Output of a DFT surrogate:

Calculations on Pr₂O₂Se(01-11)/GaAs(110) with ML-r2SCAN+rVV10 with HSE06 band edges (remark: 4f levels left out) yield a valence offset (film less substrate) of -0.99 eV.